Estimated by a model fitted to DFT

We ran ML-predicted r2SCAN+rVV10 on a tetragonal Ti₂N(110)/hexagonal LaGa₂(0001) junction and found that its work of separation is 3.26 J/m².

When a tetragonal CoPt(101)/hexagonal CdSe(10-10) junction is calculated with ML-predicted r2SCAN+rVV10 (remark: this method failed a lab check: work of separation), the work of separation is 1.24 J/m².

When a hexagonal La₁₀Si₈O₃(10-10)/cubic HfN(100) junction is calculated with ML-predicted r2SCAN+rVV10, the work of separation is 1.61 J/m².

When P-62m Pd2Ge(10-10) on Fm-3m PbSe(100) is calculated with ML-predicted r2SCAN+rVV10 (remark: this method failed a lab check: work of separation), the work of separation is 1.19 J/m².

We ran ML-predicted r2SCAN+rVV10 on Im-3m K(100) on Im-3m Mo(111) and found that its work of separation is 1.09 J/m².

We ran ML-predicted r2SCAN+rVV10 on a trigonal Ag₂BaS₂(10-11)/tetragonal SrMoO₄(101) junction and found that its work of separation is 0.58 J/m².

We ran ML-predicted r2SCAN+rVV10 on a cubic LuPd(110)/orthorhombic SrSn(010) junction and found that its work of separation is 1.08 J/m².

When a cubic CaS(100)/rhombohedral RbSmS₂(10-11) junction is calculated with ML-predicted r2SCAN+rVV10, the work of separation is 0.34 J/m².

We ran ML-predicted r2SCAN+rVV10 on a cubic DyH₂(110)/bcc Ta(110) junction and found that its work of separation is 2.43 J/m².

We ran ML-predicted r2SCAN+rVV10 on a rhombohedral Ni₃S₂(10-11)/tetragonal SnO(001) junction (remark: this method failed a lab check: work of separation) and found that its work of separation is 0.58 J/m².

We ran ML-predicted r2SCAN+rVV10 on C2/m TiO(20-1) on Pnma IrSi(101) and found that its work of separation is 2.72 J/m².

We ran ML-predicted r2SCAN+rVV10 on a cubic Ar(111)/hexagonal InN(11-20) junction and found that its work of separation is 0.16 J/m².